Machine-learning estimates, not calculations

compound  method  remark  work of separation [J/m²]
Re(0001) on PbO(001) (litharge structure)  ML-predicted r2SCAN+rVV10  this method failed a lab check: a work of adhesion's change between two substrates  0.9
hexagonal WB2(0001) on top of cubic YH2(111)  ML-predicted r2SCAN+rVV10  -  2.7
P4/mcc NbTe4(100) on P21/m MoTe2(001)  ML-predicted r2SCAN+rVV10  -  0.3
I4/m Ta4N5(100) on P6/mmm SrPd5(10-10)  ML-predicted r2SCAN+rVV10  -  2.9
Fm-3m NdTe(100) on I41/a BaWO4(001)  ML-predicted r2SCAN+rVV10  this method failed a lab check: work of separation  0.6
P6/mmm YSi2(10-10) on P-43m Cu3TaS4(110)  ML-predicted r2SCAN+rVV10  this method failed a lab check: work of separation  0.9
cubic Rb2TeCl6(100) on top of orthorhombic MgTe2O5(001)  ML-predicted r2SCAN+rVV10  -  0.3
P63/mmc AlTi4N3(0001) on I4/mmm NbGa3(001)  ML-predicted r2SCAN+rVV10  -  4.5
α-CaF2(111) on top of trigonal AgScSe2(0001)  ML-predicted r2SCAN+rVV10  -  0.5
MAX-phase Zr2InN(0001) on top of CsCl-type TiTc(111)  ML-predicted r2SCAN+rVV10  -  4.3
trigonal ZrS2(0001) on top of cubic SiC2N4(111)  ML-predicted r2SCAN+rVV10  -  0.4
R-3c LaCuO3(01-12) on R-3m NaN3(01-12)  ML-predicted r2SCAN+rVV10  this method failed a lab check: work of separation  0.7
orthorhombic Pd3B(001) on top of tetragonal NbTe4(110)  ML-predicted r2SCAN+rVV10  -  1.4
Pm-3m PrHg(100) on Cmc21 K2Se3(010)  ML-predicted r2SCAN+rVV10  this method failed a lab check: work of separation  2.8
hexagonal LaCu2(0001) on top of hexagonal BaAgP(11-20)  ML-predicted r2SCAN+rVV10  this method failed a lab check: work of separation  1.9
cubic TiN(100) on top of normal spinel MgIn2S4(100)  ML-predicted r2SCAN+rVV10  this method failed a lab check: work of separation  0.8
orthorhombic KO(110) on top of cubic RuTe2(100)  ML-predicted r2SCAN+rVV10  -  0.5
hexagonal ZrB2(11-20) on top of cubic ScS(100)  ML-predicted r2SCAN+rVV10  -  2.5
trigonal Sb2Te(0001) on top of cubic CeO2(111)  ML-predicted r2SCAN+rVV10  this method failed a lab check: work of separation  0.4
cubic BaMoO3(110) on top of CsCl-type PrMg(100)  ML-predicted r2SCAN+rVV10  -  2.5
cubic ZrMo2(111) on top of tetragonal TaRu(110)  ML-predicted r2SCAN+rVV10  -  5.5
tetragonal MoSi2(101) on top of half-Heusler YNiSb(110)  ML-predicted r2SCAN+rVV10  this method failed a lab check: work of separation  2.3
hexagonal Ta4AlC3(0001) on top of orthorhombic CoGe2(110)  ML-predicted r2SCAN+rVV10  -  4
body-centered cubic Li(110) on top of cubic ZrB12(110)  ML-predicted r2SCAN+rVV10  -  3
tetragonal VNi3(101) on top of cubic TaN(100)  ML-predicted r2SCAN+rVV10  -  4.2
cubic Ca3BiN(100) on top of orthorhombic K2PtS2(001)  ML-predicted r2SCAN+rVV10  -  0.7
cubic TiIr3(100) on top of tetragonal Ba2PbO4(001)  ML-predicted r2SCAN+rVV10  this method failed a lab check: work of separation  2.5
cubic VH2(111) on top of monoclinic HfTe3(001)  ML-predicted r2SCAN+rVV10  -  0.8
rhombohedral Bi(0001) on top of trigonal CaMg2As2(10-11)  ML-predicted r2SCAN+rVV10  this method failed a lab check: work of separation  0.4
bcc Cr(111) on top of tetragonal Ti5Te4(110)  ML-predicted r2SCAN+rVV10  -  1.8
tetragonal LaOBr(001) on top of cubic CuI(100)  ML-predicted r2SCAN+rVV10  -  0.3
tetragonal TiH2(112) on top of tetragonal TiAl3(112)  ML-predicted r2SCAN+rVV10  -  2.4